| Crystal | Space group | Functional | Bulk modulus [GPa] |
|---|---|---|---|
| C6H6AgNO2 | I4mm, tetragonal | ML-r²SCAN+rVV10 | 22.4 |